Task: estimate the ML-r2SCAN result for the (152) facet of CdAlAs$_{2}$ in Imm2.
Answer: surface energy σ 0.54 J m-2

Task: estimate the ML-r2SCAN result for the (20$\bar{2}$1) facet of Co$_{3}$Mo in P6$_{3}$/mmc.
Answer: surface energy σ 2.81 J m-2

Task: estimate the ML-r2SCAN result for the (110) facet of Zn$_{23}$Zr$_{6}$B in Fm$\bar{3}$m.
Answer: surface energy σ 1.63 J m-2

Q: What does ML-r2SCAN give for the (011) facet of UGe in Cmcm?
A: The surface energy σ is 1.16 J m-2.

Q: What does ML-r2SCAN give for the (021) facet of GaCuS$_{2}$ in Cc?
A: The surface energy σ is 0.56 J m-2.

Q: What does ML-r2SCAN give for the (100) surface of ScMgRhIr in F-43m?
A: The surface energy σ is 2.18 J m-2.

Q: What does ML-r2SCAN give for the (100) facet of Al$_{2}$Mo$_{2}$O$_{9}$ in Pm?
A: The surface energy σ is 0.54 J m-2.

Task: estimate the ML-r2SCAN result for the (310) facet of Ru$_{2}$IrLa in P4/mmm.
Answer: surface energy σ 1.16 J m-2